At the ML-HSE06 hybrid DFT level, Ga<sub>2</sub>AlO<sub>4</sub> [R3m, No. 160] shows a predicted band gap of 3.42 eV.

According to ML-r2SCAN+rVV10, CaY<sub>2</sub>Se<sub>4</sub> [I-42d, No. 122] has a predicted band gap of 2.22 eV.